A fitted model's guesses (not first-principles results):

R-3m KTbS2(10-14) on Pnma Rb2ZnCl4(001) by ML-r2SCAN+rVV10 (remark: this method failed a lab check) → separation work 0.39 J/m2
crystalline MoScC2 gate on a-HfO2 by ML-r2SCAN meta-GGA (remark: a learned potential made the glass) → unrelaxed work of separation 2.14 J/m2
cubic barium dioxide [P23], (201) slab, from the bulk band edges by ML-r2SCAN meta-GGA → ionization potential (IP) 3.68 eV
tetragonal Y6C3Br2Cl4 [I4_1/amd] by ML-r2SCAN+rVV10 and HSE06 → ε(0) 17.7
trigonal Zn3Cu16NiPt16 [P-3m1] by ML-r2SCAN meta-GGA → ΔHf -0.23 eV/atom
NiPS3 [C2/m] by ML-r2SCAN+rVV10 → electron effective mass 3.9 m_e
KPF6 [R-3m] by ML-r2SCAN meta-GGA → electron effective mass 0.64 m_e
monoclinic TmSc3Ti4Pd6Se [C2/m] by ML-r2SCAN meta-GGA → Drude plasma frequency 2.13 eV
Ge (111) with a Hf2Si overlayer by ML-r2SCAN meta-GGA → specific interface energy γi 0.80 J/m2
AlZn4In3Te4P4 [Pma2] by ML-r2SCAN and r2SCAN+rVV10 → high-frequency dielectric constant 8.6
Ca3Pd2Ag7 [R-3m] by ML-r2SCAN meta-GGA → shear modulus 26.2 GPa
rhombohedral NiPt3P8 [R-3] by ML-r2SCAN meta-GGA → effective mass of a hole (m*h) 0.270 m_e
orthorhombic Rb2CdSn2S4 [Iba2], (110) slab, from the bulk band edges by ML-HSE06 hybrid DFT → ionization potential (IP) 4.34 eV
orthorhombic LiB2Si5O [Pnma], (100) slab by ML-r2SCAN meta-GGA → ionization potential (IP) 3.83 eV
rhombohedral KYS2 (10-14)/tetragonal SnO2 (110) interface by ML-r2SCAN+rVV10 (remark: this method failed a lab check) → separation work 0.92 J/m2
orthorhombic tricesium phosphate [Pnma] by ML-r2SCAN meta-GGA (remark: without LO-TO splitting) → highest-frequency Γ mode without LO–TO splitting 1008 cm⁻¹
amorphous Co70B16Si6Al8 by ML-r2SCAN meta-GGA (remark: a learned potential made the glass) → per-atom formation energy -0.06 eV/atom
ZnS (001) with a Zr3In overlayer by ML-r2SCAN with HSE06 band edges (remark: this method failed a lab check) → Schottky barrier Φn 0.92 eV
monoclinic RbVN2 [C2/c], Rb vacancy diffusion, ion charge: 3, path: the easiest by ML-HSE06 on a learned potential's paths → barrier height for migration 0.71 eV
tetragonal Hf3Al [P4_2/n], (310) slab by ML-r2SCAN+rVV10 → work function φ 3.88 eV
tetragonal LaPtAuSn2 [P4/nmm] by ML-r2SCAN meta-GGA → Drude plasma frequency 4.76 eV
bilayer ZrTiSe4 by ML-r2SCAN+rVV10 (remark: this method failed a lab check) → interfacial work of separation 0.310 J/m2
In0.5625Ga0.4375Sb/In0.6875Al0.3125As0.25Sb0.75 on GaSb(001) by ML-HSE06+SOC (remark: this method failed a lab check) → conduction band offset (In0.6875Al0.3125As0.25Sb0.75 relative to In0.5625Ga0.4375Sb) 0.04 eV
F-43m ZnS(110) on I4/mmm BaO2(110) by ML-r2SCAN+rVV10 with HSE06 band edges → valence band offset (ZnS relative to BaO2) -0.10 eV
C6H10NO5P [P-1] by ML-r2SCAN, quasi-harmonic to first order → αV/3 at 300 K (r2SCAN) 21.5 ×10⁻⁶ K⁻¹
triclinic Sc5NbAlCuRh2 [P1] by ML-r2SCAN meta-GGA → predicted energy band gap 0.00 eV
CaAl2 on CdSe(000-1) by ML-r2SCAN meta-GGA → specific interface energy γi -1.20 J/m2
orthorhombic barium metaniobate [Pbcn] by ML-r2SCAN meta-GGA → ΔHf -3.12 eV/atom
Mo3Y gate on a-Al2O3, with 4.5 O/nm² at the interface by ML-r2SCAN meta-GGA (remark: a learned potential made the glass; this method failed a lab check) → effective metal work function 3.52 eV
orthorhombic BaSi6N8 [Imm2], Ge_N by ML-HSE06 hybrid DFT (remark: further charges may be stable) → ε(1+/0) − Ev 1.67 eV
Na2MgHg [P63/mmc], (10-11) surface by ML-r2SCAN meta-GGA → work function φ 2.65 eV
triclinic Sr2MnGe3(PO4)6 [P1], (-111) slab, from the bulk band edges by ML-r2SCAN meta-GGA → ionization potential (IP) 6.68 eV